Estimated by a model fitted to DFT

Calculations on Pnma IrGe(001) on Fm-3m ThN(100) with ML-estimated r²SCAN+rVV10 yield a work of separation of 2.7 J/m².
With ML-estimated r²SCAN+rVV10, we obtain for hexagonal Pd2Si(10-10) on monoclinic NbSb2(001) a work of separation of 3 J/m².